formula  space group  case  functional  remark  E_vac − E_VBM [eV]
SrAg3GaSe4  Pnma  (013) surface, from the bulk band edges  ML-HSE06  -  5.52
Pb(CO3)2  R-3  (10-10) surface, from the bulk band edges  ML-r2SCAN  -  8.75
Al2CdS4  Fd-3m, No. 227  (100) slab, from the bulk band edges  ML-r2SCAN  -  6.52
CuSrSbOSe2  P21/m, No. 11  (001) slab, from the bulk band edges  ML-r2SCAN  -  5.09
Sn2Ti4Ge3O18  P1, No. 1  (001) slab, from the bulk band edges  ML-HSE06  -  8.56
W2CuAuO8  P-1, No. 2  (101) slab, from the bulk band edges  ML-HSE06  -  7.34
HgPN2  P21/c, No. 14  (011) slab, from the bulk band edges  ML-r2SCAN+rVV10  -  5.87
Pr2Pb2O7 pyrochlore  -  (100) slab, from the bulk band edges  ML-HSE06  4f levels left out  5.56
Rb2Fe(SeO4)2·6H2O  P21/c, No. 14  (010) slab, from the bulk band edges  ML-r2SCAN+U  -  4.90
BeOsKH7  P63mc, No. 186  (21-30) slab, from the bulk band edges  ML-HSE06  -  6.69
K3GaTe3  P21/c  (010) surface, from the bulk band edges  ML-HSE06  -  4.21
MoNi2Co8Al2Li2O21  F-43m, No. 216  (311) slab, from the bulk band edges  ML-r2SCAN+U  -  5.94
HgZn2Ca2Se5  P21/c, No. 14  (001) slab, from the bulk band edges  ML-r2SCAN+rVV10  -  5.68
InGe2SbTe6  R3  (01-18) surface, from the bulk band edges  ML-HSE06  -  5.30
CsYAc2Sb2Te2  R-3m  (10-17) surface, from the bulk band edges  ML-r2SCAN+rVV10  -  3.79
SnAg2GeO4  Pmn21, No. 31  (210) slab, from the bulk band edges  ML-HSE06  -  6.16